Machine-learning estimates, not calculations

At the estimated hybrid DFT (HSE06) level, a vacant N site complexed with a Ba atom occupying an Al lattice site (VN–BaAl) in wurtzite AlN in P6₃mc shows a binding energy (positive if they attract) (Ba_Al(+1) + v_N(+1) → Ba_Al–v_N(+2)) of 3.88 eV. According to estimated hybrid DFT (HSE06), a Fe atom occupying an Al lattice site complexed with a Cl atom occupying an O lattice site (FeAl–ClO) in corundum (Al₂O₃) has a binding energy (positive if they attract) (Cl_O(+1) + Fe_Al(-1) → Cl_O–Fe_Al(0)) of 1.04 eV.